ML-r2SCAN with HSE06 band edges gives H<sub>i</sub> in NaZn<sub>7</sub>WO<sub>14</sub> (Pmc2<sub>1</sub>) (remark: further charges may be stable) an ε(+1/0) − E<sub>v</sub> of 1.4 eV.
ML-DD-RSH-CAM gives As on Si's site in ZnSiAs2 (I-42d) (remark: further charges may be stable) an ε(+1/0) − E<sub>v</sub> of 1.2 eV.
ML-hybrid DFT (HSE06) predicts that Na on K's site in KIrSe6S2 (R3) (remark: further charges may be stable) has an ε(+1/0) − E<sub>v</sub> of 0.1 eV.
ML-r2SCAN with HSE06 band edges gives V<sub>O</sub> in Bi<sub>14</sub>O<sub>16</sub>(SO<sub>4</sub>)<sub>5</sub> (C2) (remark: further charges may be stable) an ε(+1/0) − E<sub>v</sub> of 3.0 eV.
ML-hybrid DFT (HSE06) gives interstitial P in Ca2MgP2 (Cmc21) (remark: further charges may be stable) an ε(+1/0) − E<sub>v</sub> of 0.9 eV.
ML-r2SCAN with HSE06 band edges predicts that Al<sub>Si</sub> in SrMgSi (Pnma) (remark: further charges may be stable) has an ε(+1/0) − E<sub>v</sub> of 0.0 eV.
ML-r2SCAN with HSE06 band edges predicts that As on Se's site in Ba2B4Se13 (P21/c) (remark: further charges may be stable) has an ε(+1/0) − E<sub>v</sub> of 0.4 eV.
ML-hybrid DFT (HSE06) predicts that Va_Sn in orthorhombic BaSnSi2O6 (Cmcm, no. 63) (remark: further charges may be stable) has an ε(+1/0) − E<sub>v</sub> of 0.7 eV.
ML-hybrid DFT (HSE06) gives interstitial H in ZnV2O6 (C2/m) (remark: further charges may be stable) an ε(+1/0) − E<sub>v</sub> of 2.2 eV.
ML-hybrid DFT (HSE06) gives P<sub>i</sub> in BaGe<sub>7</sub>P<sub>10</sub> (P1) (remark: further charges may be stable) an ε(+1/0) − E<sub>v</sub> of 1.2 eV.
ML-r2SCAN with HSE06 band edges gives Fe on C's site in Sc2(CN2)3 (Pm) (remark: further charges may be stable) an ε(+1/0) − E<sub>v</sub> of 1.2 eV.
ML-r2SCAN with HSE06 band edges gives Cr vacancy in In2CrO6 (P42/mnm) (remark: further charges may be stable) an ε(+1/0) − E<sub>v</sub> of 1.1 eV.
ML-DD-RSH-CAM gives V<sub>P</sub> in Rb<sub>4</sub>Si<sub>3</sub>Ge<sub>2</sub>P<sub>7</sub> (Ibam) (remark: further charges may be stable) an ε(+1/0) − E<sub>v</sub> of 1.1 eV.
ML-r2SCAN with HSE06 band edges predicts that H<sub>i</sub> in sperrylite (platinum diarsenide) (remark: further charges may be stable) has an ε(+1/0) − E<sub>v</sub> of 0.6 eV.
ML-r2SCAN with HSE06 band edges gives O<sub>i</sub> in NdMoO<sub>4</sub>Cl (Pbam) (remark: further charges may be stable; 4f levels left out) an ε(+1/0) − E<sub>v</sub> of 1.1 eV.
ML-r2SCAN with HSE06 band edges gives Ti<sub>i</sub> in Zr<sub>2</sub>TiSnO<sub>8</sub> (P2) (remark: further charges may be stable) an ε(+1/0) − E<sub>v</sub> of 4.0 eV.